Crystal & Space group & Theory & VB1–VB2 splitting [eV] \\
\hline
C14H12CaN6O2Se2 & P21/c, No. 14 & ML-r²SCAN+rVV10 & 0.001 \\
ZnNa2SiO4 & Pc, No. 7 & ML-DFT-r2SCAN & 0.006 \\